Crystal, Symmetry, Method, Result
tetragonal CaAg11, I4_1/amd, ML-r2SCAN, interband ε2 (0.75 eV) 54
hexagonal CrPbO2, P6_3/mmc, ML-r2SCAN+U, longitudinal sound speed 4.97 km/s